A fitted model's guesses for possibly hypothetical materials (not simulated directly):

BeSiB₂N₄ [I-42m, no. 121] was studied in ML-r2SCAN, where its static dielectric constant κ equals 9.

Within ML-HSEsol, Cd₃BeSe₄ [I-42m, no. 121] is found to have a static dielectric constant κ of 9.

Ca2LuSbO6 [R-3] was studied in ML-r2SCANh, where its static dielectric constant κ equals 18.

Within ML-r2SCAN and HSE06, Ba₇BrClF₁₂ [P-6, no. 174] is found to have a static dielectric constant κ of 10.

Within ML-r2SCAN and r2SCAN+rVV10, CaZrO₃ [Pnma, no. 62] is found to have a static dielectric constant κ of 34.

Within ML-r2SCAN, Mg₂AlSbN₄ [Pmn2₁, no. 31] is found to have a static dielectric constant κ of 9.

Within ML-r2SCAN and r2SCAN+rVV10, Sr₂Si₃SnSe₂S₆ [P-1, no. 2] is found to have a static dielectric constant κ of 14.

NaH₆SeO₆F [R3, no. 146] was studied in ML-r2SCAN and r2SCAN+rVV10, where its static dielectric constant κ equals 4.9.

Within ML-r2SCAN+U and HSE06, ErFe₃(BO₃)₄ [R32, no. 155] is found to have a static dielectric constant κ of 15.

Within ML-HSE06, Bi₂MoO₆ [P-1, no. 2] is found to have a static dielectric constant κ of 46.

Within ML-r2SCAN, Nd₂Y₃Sc₃S₁₂ [P2₁/m, no. 11] is found to have a static dielectric constant κ of 19.

Within ML-r2SCAN and r2SCAN+rVV10, MgZn₃Te₄ [I-42m, no. 121] is found to have a static dielectric constant κ of 9.

TmCuSe₂ [Pnma, no. 62] was studied in ML-r2SCAN, where its static dielectric constant κ equals 15.

Sm₄N₂O₃ [C2/m, no. 12] was studied in ML-r2SCAN, where its static dielectric constant κ equals 19.

TeI₄ [C2/c, no. 15] was studied in ML-r2SCAN+rVV10, where its static dielectric constant κ equals 16.

Within ML-r2SCAN and r2SCAN+rVV10, PdS₂ [P-1, no. 2] is found to have a static dielectric constant κ of 13.

Ba₂Ca₂Bi₃ [C2/m, no. 12] was studied in ML-r2SCAN+rVV10, where its static dielectric constant κ equals 16.

Within ML-r2SCAN, YCuZnP₂ [R3, no. 146] is found to have a static dielectric constant κ of 26.

CuFeO₃ [P6₃/mmc, no. 194] was studied in ML-r2SCAN+U, where its static dielectric constant κ equals 26.

Ti₆NbSn₂O₁₇ [P6₃/mmc, no. 194] was studied in ML-HSE06, where its static dielectric constant κ equals 61.

Within ML-r2SCAN and r2SCAN+rVV10, WTe₉O₃₀ [R-3, no. 148] is found to have a static dielectric constant κ of 16.

Ga₂S₃ [Pbcn, no. 60] was studied in ML-r2SCAN, where its static dielectric constant κ equals 10.

SmTa2IN2O6 [P212121] was studied in ML-HSE06, where its static dielectric constant κ equals 20.

cuspidine-type Gd₄Ga₂O₉ was studied in ML-r2SCAN, with HSE06's ε∞, where its static dielectric constant κ equals 15.